{"formula": "LuBiFe₂O₆", "sg": "R3", "xc": "ML-r²SCAN+U", "zero-point energy [meV/atom]": 57.3}
{"formula": "Mn₅Co₆Si₃Rh₃", "sg": "Ima2", "xc": "ML-r²SCAN", "d ln μ/d ln V of the magnetic moment μ": 0.57}